Estimated by a model fitted to DFT

According to surrogate HSE06, the Bi_Si-Cl_Si pair in 4H-SiC (remark: shallow levels aren't counted) has a +4/+3 thermodynamic level below the CBM of 2.87 eV.

According to ML-estimated HSE06, the Ti_Hf-W_Hf complex in m-HfO2 (remark: shallow levels aren't counted) has a transition level for +2/+1 relative to the VBM of 2.9 eV.

At the surrogate HSE06 level, Ag on Zr's site next to I on O's site in monoclinic ZrO2 shows a pair binding energy (Ag_Zr(0) + I_O(+3) → Ag_Zr–I_O(+3)) of 2.07 eV.